CuZn₂AlS₄ (I4̄2m, No. 121), Va_Al defect / ML-r2SCAN with HSE06 band edges (remark: further charges may be stable) / charge-state transition level (0/1-) referenced to the VBM: 0.91 eV
WO(P2O7) (C2/m), V on W's site / ML-r2SCAN+rVV10 with HSE06 band edges (remark: further charges may be stable) / charge-state transition level (0/1-) referenced to the VBM: 1.55 eV
Ag₂SnTeS₂ (Imm2, No. 44), N_S defect / ML-hybrid DFT (HSE06) (remark: further charges may be stable) / charge-state transition level (0/1-) referenced to the VBM: 0.43 eV
Nb3Sb2Te5 (I-43m), C on Te's site / ML-hybrid DFT (HSE06) (remark: further charges may be stable) / charge-state transition level (0/1-) referenced to the VBM: 0.76 eV
Ge5O11 (P1), O vacancy / ML-r2SCAN with HSE06 band edges (remark: further charges may be stable) / charge-state transition level (0/1-) referenced to the VBM: 3.74 eV
rock-salt MgO, N_O defect / ML-DD-RSH-CAM (remark: further charges may be stable) / charge-state transition level (0/1-) referenced to the VBM: 3.99 eV
CaAl₄O₇ (Pmn2₁, No. 31), Va_O defect / ML-DD-RSH-CAM (remark: further charges may be stable) / charge-state transition level (0/1-) referenced to the VBM: 7.98 eV
hexagonal Al₄SiC₄, F_C defect / ML-hybrid DFT (HSE06) (remark: further charges may be stable) / charge-state transition level (0/1-) referenced to the VBM: 2.09 eV
Pb(ORb)I (Pnma, No. 62), Va_Rb defect / ML-DD-RSH-CAM (remark: further charges may be stable) / charge-state transition level (0/1-) referenced to the VBM: 1.25 eV
SrAgP (P6₃/mmc, No. 194), Li_Sr defect / ML-r2SCAN with HSE06 band edges (remark: further charges may be stable) / charge-state transition level (0/1-) referenced to the VBM: 0.00 eV
Li₃Cd₈VS₁₂ (P4̄, No. 81), Va_Cd defect / ML-hybrid DFT (HSE06) (remark: further charges may be stable) / charge-state transition level (0/1-) referenced to the VBM: 0.90 eV
Dy₄TeSe₅ (Pnma, No. 62), Cl_Se defect / ML-DD-RSH-CAM (remark: further charges may be stable; 4f levels left out) / charge-state transition level (0/1-) referenced to the VBM: 1.72 eV
Na₂ZnH₄ (Pnma, No. 62), Znᵢ defect / ML-DD-RSH-CAM (remark: further charges may be stable) / charge-state transition level (0/1-) referenced to the VBM: 5.39 eV
CdZnTe₂ (P4̄m2, No. 115), O_Te defect / ML-hybrid DFT (HSE06) (remark: further charges may be stable) / charge-state transition level (0/1-) referenced to the VBM: 1.73 eV
Be₂Si₂As₃P (C2, No. 5), Va_As defect / ML-hybrid DFT (HSE06) (remark: further charges may be stable) / charge-state transition level (0/1-) referenced to the VBM: 1.36 eV
YNbO₄ (I4₁/a, No. 88), Yᵢ defect / ML-r2SCAN with HSE06 band edges (remark: further charges may be stable) / charge-state transition level (0/1-) referenced to the VBM: 4.73 eV